compound & functional & remark & electron barrier [eV] \\
\hline
TiNi/CdZnTe$_2$ (001) & ML-r2SCAN with HSE06 band edges & this method failed a lab check & 0.65 \\
Rh$_2$Si/ZnO (10$\bar{1}$0) & ML-r2SCAN with HSE06 band edges & this method failed a lab check & -0.06 \\
ZrBi on ZnO(000-1) & ML-r2SCAN with HSE06 band edges & this method failed a lab check & -0.07 \\
ScSb on Si(001), with segregated Ba & ML-r2SCAN with HSE06 band edges & this method failed a lab check & 0.24 \\
VPt/GaP (110) & ML-r2SCAN with HSE06 band edges & this method failed a lab check & 1.22 \\
TaNi3 on InP(110) & ML-r2SCAN with HSE06 band edges & this method failed a lab check & 0.33 \\
YGa6 on AlGaN2(000-1) & ML-r2SCAN with HSE06 band edges & this method failed a lab check & 1.82 \\
PdSn/SiGe (110) & ML-r2SCAN with HSE06 band edges & this method failed a lab check & 0.78 \\
ZrOs$_2$/H-terminated diamond (111) & ML-r2SCAN with HSE06 band edges & this method failed a lab check & 3.81 \\
Ir/4H-SiC (0001) & ML-r2SCAN with HSE06 band edges & this method failed a lab check & 2.19 \\
RhSn$_2$/InAlAs$_2$ (110) & ML-r2SCAN with HSE06 band edges & this method failed a lab check & 0.62 \\
Nb$_3$Pt/InGaP$_2$ (110) & ML-r2SCAN with HSE06 band edges & this method failed a lab check & 0.79 \\
Cu$_2$As/Ga$_2$AsP (110) & ML-r2SCAN with HSE06 band edges & this method failed a lab check & 1.18 \\
ZrMo$_2$/CdS (000$\bar{1}$) & ML-r2SCAN with HSE06 band edges & this method failed a lab check & 0.33 \\
IrSi/AlGaN$_2$ (000$\bar{1}$) & ML-r2SCAN with HSE06 band edges & this method failed a lab check & 1.57 \\
TiPt$_3$/AlGaAs$_2$ (001) & ML-r2SCAN with HSE06 band edges & this method failed a lab check & 0.93 \\
O-terminated diamond (111)/ErH2 interface & ML-r2SCAN with HSE06 band edges & this method failed a lab check; 4f levels left out & 4.00 \\
HfB$_2$/AlGaN$_2$ (10$\bar{1}$0) & ML-r2SCAN with HSE06 band edges & this method failed a lab check & 1.67 \\
ScP/GaN (000$\bar{1}$) & ML-r2SCAN with HSE06 band edges & this method failed a lab check & 0.28 \\
NiBi$_2$/AlN (0001) & ML-r2SCAN with HSE06 band edges & this method failed a lab check & 2.29 \\
PdIn/Si (001), with Ga segregation & ML-r2SCAN with HSE06 band edges & this method failed a lab check & 0.64 \\
MoNi$_4$/4H-SiC (0001) & ML-r2SCAN with HSE06 band edges & this method failed a lab check & 1.54 \\
CuAl/AlN (0001) & ML-r2SCAN with HSE06 band edges & this method failed a lab check & 2.45 \\
TaPt$_3$/Si (110) & ML-r2SCAN with HSE06 band edges & this method failed a lab check & 0.64 \\